These calculated values have been blurred a little, so none is exact

## TaN, Ta-site Al with an adjacent Ta vacancy, WC-type
approximate r2SCAN results
remark: 2 of the search's elastic bands or relaxations gave no result, which could hide a lower path
kinetic barrier to long-range diffusion (within the (0 0 1) plane): 3.51 eV

## WSe2 [P63/mmc], interstitial Ta atom in charge state 0, bulk 2H, unpaired electrons: 5
approximate r2SCAN results
remark: If the spin changes on the way, to 1 unpaired electrons, the barrier in r2SCAN could be as low as 1.43 eV; If the spin changes on the way, to 3 unpaired electrons, the barrier in r2SCAN in the smaller cell could be as low as 1.36 eV
kinetic barrier to long-range diffusion (within the (0 0 1) plane): 1.94 eV

## Si2N2O [Cmc21], interstitial K atom in the +1 charge state, orthorhombic
approximate r2SCAN results
migration barrier (along [0 0 1]): 1.08 eV

## CaF2, -3 state of Na on the Ca site paired with a Ca vacancy, fluorite-type
approximate r2SCAN results
remark: The guest and the vacancy have formal charges of one sign, so they may repel, and be kept together only by the definition
migration barrier (in all three dimensions): 1.98 eV

## C, Sb on C moving with a neighbouring V_C in charge state -1, diamond-cubic
approximate r2SCAN results
remark: r2SCAN's barrier changed by -0.91 eV from the smaller supercell to the larger, so it may not be converged in the cell's size
long-range migration barrier (in all three dimensions): 9.97 eV

## Au [Fm-3m], Pd_Au–V_Au complex, fcc
approximate r2SCAN results
migration barrier (in all three dimensions): 0.68 eV

## SrTiO3 [I4/mcm], migration of interstitial sulfur, tetragonal, charge +2
approximate r2SCAN results
hopping barrier for long-range diffusion (in all three dimensions): 0.87 eV

## TaC [Fm-3m], W migration by the vacancy mechanism, rock-salt, on Ta's site, paired with a vacancy of Ta
approximate r2SCAN results
kinetic barrier to long-range diffusion (in all three dimensions): 4.89 eV

## ZrO2 [P21/c], Al migration by the interstitial mechanism, monoclinic, charge +3
approximate HSE06 results
hopping barrier for long-range diffusion (within the (1 0 0) plane): 2.06 eV

## quartz-type GeO2, interstitial Ga atoms with charge +3
approximate r2SCAN results
migration enthalpy (along [0 0 1]): 0.63 eV

## AlN [P63mc], vacancy-mediated Si diffusion, wurtzite, on Al's site, paired with a vacancy of Al, charge -2
approximate r2SCAN results
activation energy for migration (within the (0 0 1) plane): 3.2 eV

## ZnS [F-43m], interstitial H diffusion, zinc-blende, charge +1
approximate r2SCAN results
kinetic barrier to long-range diffusion (in all three dimensions): 0.83 eV

## HfSiO4 [I41/amd], Sb migration by the interstitial mechanism, zircon-type, charge -1
approximate HSE06 results
energy barrier for diffusion (excluding formation) (along [0 0 1]): 0.55 eV

## Ge, interstitial N atoms, q = +1, diamond-cubic
approximate r2SCAN results
remark: The final single points moved r2SCAN's barrier by -0.13 eV, so it depends on the k-points, or on which electronic state a run finds
migration barrier (in all three dimensions): 0.73 eV

## SnO2 [P42/mnm], Nb hopping via vacancies, rutile, on Sn's site, paired with a vacancy of Sn, charge -3
approximate r2SCAN results
migration energy (along [0 0 1]): 4.15 eV

## GaP [F-43m], Zr atom at an interstitial site in the +1 charge state, zinc-blende, unpaired electrons: 3
approximate r2SCAN results
remark: If the spin changes on the way, to 1 unpaired electrons, the barrier in r2SCAN could be as low as 1.49 eV; If the spin changes on the way, to 1 unpaired electrons, the barrier in HSE06 could be as low as 1.59 eV
rate-limiting migration barrier (in all three dimensions): 2.6 eV